At the ML-r2SCAN level, HfPdMg (space group F-43m) shows a longitudinal sound speed of 4.21 km/s.
At the ML-r2SCAN level, Ba5 Pd1 Ru4 (space group No. 123) shows a longitudinal sound speed of 2.90 km/s.
At the ML-r²SCAN+rVV10 level, As2 Mg2 Sr1 (space group No. 139) shows a longitudinal sound speed of 4.41 km/s.
According to ML-r2SCAN, Ba2 Gd2 Ge4 O13 (space group No. 15) has a longitudinal sound speed of 4.98 km/s.
At the ML-r2SCAN level, Al1 C3 Hf2 W2 (space group No. 194) shows a longitudinal sound speed of 5.85 km/s.
According to ML-r2SCAN, Ag4 Ge2 Hg1 S7 (space group No. 9) has a longitudinal sound speed of 3.60 km/s.
At the ML-r2SCAN level, GeZn4Al (space group C2/m) shows a longitudinal sound speed of 4.09 km/s.
At the ML-r2SCAN level, Ho1 Pd3 Si2 (space group No. 191) shows a longitudinal sound speed of 5.15 km/s.
According to ML-r²SCAN+rVV10, C6H12IGeVO5 (space group No. 9) has a longitudinal sound speed of 2.93 km/s.
At the ML-r2SCAN level, Co3 Nb1 Ti2 (space group No. 74) shows a longitudinal sound speed of 6.25 km/s.
At the ML-r2SCAN level, In4AgH4Pt2S3 (space group Cc) shows a longitudinal sound speed of 3.41 km/s.
At the ML-r2SCAN level, Ca5 In1 Pt2 (space group No. 140) shows a longitudinal sound speed of 3.70 km/s.